# Values estimated by a neural network for real and hypothetical materials (not simulated directly)

Q: What does ML-r2SCAN+rVV10 give for ML WS$_{2}$/Cd (0001)?
A: The unrelaxed interfacial cleavage energy is 0.44 J/m².

Task: estimate the ML-r2SCAN+rVV10 result for monolayer GeS on Ga(010).
Answer: unrelaxed interfacial cleavage energy 1.12 J/m²